Estimated by a model fitted to DFT

CaPtO$_3$(110) on a RuIn$_3$(101) substrate / estimated r2SCAN+rVV10 / work of separation: 2.88 J/m²
ZrRu(111) on a Ta(111) substrate / estimated r2SCAN+rVV10 / work of separation: 6.62 J/m²
YbIn(110) on an AlN(11-20) substrate / estimated r2SCAN+rVV10 (remark: this method failed a lab check: work of separation) / work of separation: 1.44 J/m²
I-4 Zr3Te(110) on P-4m2 Si3Ge(110) [diamond structure (100)] / estimated r2SCAN+rVV10 (remark: this method failed a lab check: work of separation) / work of separation: 4.29 J/m²
Fm-3m Al(100) on R-3c InF3(11-20) / estimated r2SCAN+rVV10 (remark: this method failed a lab check: work of separation) / work of separation: 1.54 J/m²
body-centered cubic W(110) on a Sr$_2$B$_2$O$_5$(101) substrate / estimated r2SCAN+rVV10 (remark: this method failed a lab check: work of separation) / work of separation: 0.38 J/m²
TiRu(110) on a Na$_3$OCl(110) substrate / estimated r2SCAN+rVV10 (remark: this method failed a lab check: work of separation) / work of separation: 1.45 J/m²
NdHg(110) on a Cu$_2$GeS$_3$(010) substrate / estimated r2SCAN+rVV10 (remark: this method failed a lab check: work of separation) / work of separation: 1.92 J/m²